Properties predicted by machine learning for known or invented materials (not simulated directly):

ML-r2SCAN+rVV10 predicts that La₂O₃-SiO₂-Y₂O₃-HfO₂ glass (31.2 mol% La₂O₃, 15.9 mol% HfO₂ and 13.8 mol% Y₂O₃, balance SiO₂) (remark: a learned potential made the glass) has a mean number of nearest neighbours around a cation of 6.06.
ML-r2SCAN+rVV10 gives Zr₀.₅₈Si₀.₂₄Hf₀.₁₈O₂ glass (remark: a learned potential made the glass) a mean number of nearest neighbours around a cation of 5.83.